Estimates from a network trained on simulations for materials that may not exist (not first-principles results):

InxGa1−xAs (x = 0.4375)/InAs1−xPx (x = 0.875) heterojunction, pseudomorphic on GaAs(001) | ML-HSE06 with spin–orbit coupling (remark: this method failed a lab check) | electron barrier from the first layer into the second: 0.14 eV
In0.5625Al0.4375As0.25P0.75/In0.3125Al0.6875As0.875P0.125 heterojunction, pseudomorphic on InP(110) | ML-HSE06 with spin–orbit coupling (remark: this method failed a lab check) | electron barrier from the first layer into the second: 0.12 eV
AlxGa1−xAs (x = 0.875)/GaAs1−xPx (x = 0.4375) heterojunction, pseudomorphic on GaAs(110) | ML-HSE06 with spin–orbit coupling (remark: this method failed a lab check) | electron barrier from the first layer into the second: 0.00 eV
InAs0.25P0.75/In0.0625Al0.625Ga0.3125As on InP(110) | ML-HSE06 with spin–orbit coupling (remark: this method failed a lab check) | electron barrier from the first layer into the second: 0.43 eV
In0.875Ga0.125As0.125P0.875/Al0.3125Ga0.6875As0.1875Sb0.8125 heterojunction, pseudomorphic on InP(001) | ML-HSE06 with spin–orbit coupling (remark: this method failed a lab check) | electron barrier from the first layer into the second: 0.69 eV
AlxGa1−xAs (x = 0.625)/GaAs0.75P0.125Sb0.125 heterojunction, pseudomorphic on GaAs(001) | ML-HSE06 with spin–orbit coupling (remark: this method failed a lab check) | electron barrier from the first layer into the second: -0.24 eV
In0.8125Ga0.1875As0.6875P0.3125/InxGa1−xP (x = 0.4375) heterojunction, pseudomorphic on InP(001) | ML-HSE06 with spin–orbit coupling (remark: this method failed a lab check) | electron barrier from the first layer into the second: 0.49 eV
Mg0.125Zn0.875O/Cd0.1875Zn0.8125O on GaN(0001) | ML-HSE06 with spin–orbit coupling (remark: this method failed a lab check) | electron barrier from the first layer into the second: -0.63 eV
In0.3125Ga0.6875P/Al0.625Ga0.375As0.125Sb0.875 on InAs(001) | ML-HSE06 with spin–orbit coupling (remark: this method failed a lab check) | electron barrier from the first layer into the second: 0.91 eV
ZnxCd1−xSe (x = 0.1875)/CdxMg1−xSe (x = 0.6875) heterojunction, pseudomorphic on InP(001) | ML-HSE06 with spin–orbit coupling (remark: this method failed a lab check) | electron barrier from the first layer into the second: 0.25 eV
HgxMg1−xSe (x = 0.3125)/InxGa1−xP (x = 0.375) heterojunction, pseudomorphic on InP(001) | ML-HSE06 with spin–orbit coupling (remark: this method failed a lab check) | electron barrier from the first layer into the second: 0.27 eV
In0.5625Al0.125Ga0.3125As/InxGa1−xAs (x = 0.375) heterojunction, pseudomorphic on GaAs(110) | ML-HSE06 with spin–orbit coupling (remark: this method failed a lab check) | electron barrier from the first layer into the second: -0.03 eV